Surrogate-model predictions

Ga on Al's site next to La on Al's site in α-Al2O3 was studied in ML-HSE06, where its energy lowering upon pairing, Ga_Al(-2) + La_Al(0) → Ga_Al–La_Al(-2) equals 0.45 eV.
Tin migration by the interstitial mechanism in ZnS (F-43m) (zinc-blende, charge 0) was studied in ML-r2SCAN, where its long-range migration barrier equals 0.73 eV.
Within ML-predicted HSE06, Ca on Hf's site next to Sc on Zr's site in HfZrO4 (Pc) (an ordered alloy) is found to have a binding energy with the Fermi level at mid-gap of -0.27 eV.
Within estimated HSE06, the 1NN complex of P substituting for O with the W-on-In substitution in bixbyite In2O3 (remark: shallow levels aren't counted) is found to have a ε(+6/+4) measured down from the conduction band edge of 1.83 eV.
Se migration by the interstitial mechanism in ZnO (P63mc) (wurtzite, charge +2) was studied in ML-predicted r2SCAN, where its migration barrier equals 0.76 eV.
Within estimated HSE06, Cu at a site normally held by Mo in the first coordination shell of Re substituting for Mo in bulk 2H-MoS2 is found to have a binding energy (positive if they attract) (Cu_Mo(-2) + Re_Mo(+1) → Cu_Mo–Re_Mo(-1)) of 0.98 eV.
Within ML-predicted HSE06, one Li atom in an interstitial position adjacent to a single Li interstitial in monoclinic HfO2 (P21/c) (remark: shallow levels aren't counted) is found to have a ε(+2/0) referenced to the valence band edge of 4.99 eV.
Within surrogate HSE06, the Cr_i-Li_i complex in wurtzite GaN (P63mc) is found to have an energy gain upon Cr_i(0) + Li_i(+1) → Cr_i–Li_i(+1) of 0.43 eV.
Within estimated HSE06, the first-neighbour pair formed by the Ti-on-In substitution and an extra Cu atom between lattice sites in zinc-blende InP is found to have a pair binding energy (Ti_In(+1) + Cu_i(+1) → Ti_In–Cu_i(+2)) of -0.23 eV.
A complex of substitutional nitrogen on the arsenic sublattice and a nickel atom at an interstitial site in zinc-blende GaAs was studied in ML-estimated HSE06 (remark: shallow levels aren't counted), where its +1/0 thermodynamic level (from VBM) equals 0.09 eV.
Within estimated HSE06, substitutional Be on the Zr site directly beside one Li atom in place of a host Zr atom in monoclinic ZrO2 is found to have an energy gain upon Be_Zr(-2) + Li_Zr(-3) → Be_Zr–Li_Zr(-5) of -0.67 eV.
A single Ag atom replacing Si immediately neighbouring the Bi_Si substitutional defect in diamond cubic Si (Fd-3m) was studied in estimated HSE06, where its association energy for Ag_Si(-1) + Bi_Si(+1) → Ag_Si–Bi_Si(0) equals 0.84 eV.